A fitted model's guesses for possibly hypothetical materials

Compound, Symmetry, Functional, ΔH_f [eV atom⁻¹]
ZrSc10Cu2Ru9, P21/c, ML-r²SCAN, -0.6
Cu4BrF5, "Immm, #71", ML-r²SCAN, -1.3
Rh2WHf4Si, "I4/mcm, #140", ML-r²SCAN, -0.6
Al4Y5V, "P4/mmm, #123", ML-r²SCAN, -0.3